Output of a DFT surrogate (not calculations):

ML-HSE06 + spin-orbit coupling run on GaAs1−xSbx (x = 0.6875)/In0.0625Al0.9375As0.4375Sb0.5625 interface on a (001) InP substrate (remark: this method failed a lab check) finished: hole barrier from GaAs0.3125Sb0.6875 into In0.0625Al0.9375As0.4375Sb0.5625 = 0.53 eV
ML-HSE06 + spin-orbit coupling run on AlxGa1−xSb (x = 0.3125)/GaSb interface on a (001) InAs substrate (remark: this method failed a lab check) finished: hole barrier from Al0.3125Ga0.6875Sb into GaSb = -0.14 eV
ML-HSE06 + spin-orbit coupling run on AlAs1−xSbx (x = 0.875)/In0.25Al0.75As0.6875Sb0.3125 interface on a (001) AlSb substrate (remark: this method failed a lab check) finished: hole barrier from AlAs0.125Sb0.875 into In0.25Al0.75As0.6875Sb0.3125 = 0.04 eV
ML-HSE06 + spin-orbit coupling run on GaAs1−xPx (x = 0.5625)/AlxGa1−xAs (x = 0.4375) interface on a (001) GaAs substrate (remark: this method failed a lab check) finished: hole barrier from GaAs0.4375P0.5625 into Al0.4375Ga0.5625As = 0.10 eV